Crystal & Symmetry & Theory & Hole mass [m_e] \\
\hline
BaZnOS & P212121 & ML-r2SCAN & 1.57 \\
Bi31RuO48 & P3 & ML-r2SCAN & 23.2 \\
Na3Sc3ZrSe8 & Pbam & ML-r2SCAN & 0.60 \\
BaBO$_{2}$(OH) & P2$_{1}$/c, #14 & ML-r2SCAN & 3.7 \\